These calculated values have been blurred a little, so none is exact.

Note that the approximate r2SCAN+rVV10 with HSE06 band edges CBO (top layer relative to the bottom layer) for a WSSe/MoO3 van der Waals heterostructure (remark: unreliable, as it has next to no gap) is about 1.64 eV.
For a system consisting of a HfSSe/WS2 van der Waals heterostructure, the approximate r2SCAN+rVV10 with HSE06 band edges CBO (top layer relative to the bottom layer) is about -1.05 eV.
With approximate r2SCAN+rVV10 with HSE06 band edges, the CBO (top layer relative to the bottom layer) for a PdS2/InSe van der Waals heterostructure is about 0.2 eV.
Next is a ZrSe2/PtTeS van der Waals heterostructure, where approximate r2SCAN+rVV10 with HSE06 band edges puts the CBO (top layer relative to the bottom layer) at about 0.61 eV.
For the CBO (top layer relative to the bottom layer) of an InSe/HgI2 van der Waals heterostructure, approximate r2SCAN+rVV10 with HSE06 band edges yields about 0.1 eV.
Checked the approximate r2SCAN+rVV10 with HSE06 band edges CBO (top layer relative to the bottom layer) for SnS on WTeS and got 1.00 eV.
The predicted CBO (top layer relative to the bottom layer) for a PtSTe/MoTeS van der Waals heterostructure, using approximate r2SCAN+rVV10 with HSE06 band edges, is 0.91 eV.
